formula	space group	method	remark	result
Ag5V9SbP3	P-62m, No. 189	ML-r²SCAN	-	plasma frequency 1.67 eV
(010)-oriented TaMnCa2O6 surface	P2_1/c, No. 14	ML-r²SCAN	-	surface energy 1.20 J/m2
amorphous Ge29Te26Si22Ti23 oxide	-	ML-r²SCAN	a learned potential made the glass	static dielectric constant 10.8
(101)-oriented Pt4Ir4Cs4Ge3SiP4 surface	P4mm, No. 99	ML-RPBE	-	adsorption energy of H by RPBE -0.38 eV